Machine-learning estimates, not calculations

Compound	Symmetry	Case	Method	Remark	Result
wurtzite ZnO	P63mc	nearest-neighbor pair of a Na_i interstitial and an extra, interstitial H atom	ML-estimated HSE06	shallow levels aren't counted	location of ε(+2/0) above the valence band edge 2.52 eV
β-Ga2O3	-	complex of a titanium atom occupying a gallium site and an extra, interstitial chlorine atom	ML-estimated HSE06	shallow levels aren't counted	+1/0 ionization level above the VBM 3.01 eV
HfO2	Pca21	Be interstitial next to one Ta atom in place of a host Hf atom	ML-HSE06	shallow levels aren't counted	ε(+1/0) − E_V 4.52 eV
tetragonal SnO	-	substitutional boron on the tin sublattice next to titanium replacing a tin atom	ML-HSE06	shallow levels aren't counted	ε(+1/0) referenced to the valence band edge 0.38 eV
wurtzite AlN	P63mc	Te_N-Te_N complex	ML-HSE06	shallow levels aren't counted	transition level for +4/+3 relative to the VBM 0.19 eV
wurtzite GaN	P63mc	Se on N's site next to Ta on Ga's site	ML-HSE06	shallow levels aren't counted	transition level above valence band (+3/+2) 1.79 eV
low quartz (SiO2)	-	complex of a single Fe interstitial and the Cu_i defect at nearest-neighbour separation	estimated HSE06	shallow levels aren't counted	energy of the +4/+3 transition above the valence band top 0.32 eV
diamond cubic Si	-	defect pair of interstitial C and interstitial vanadium	ML-predicted HSE06	shallow levels aren't counted	transition level above valence band (+1/0) 0.77 eV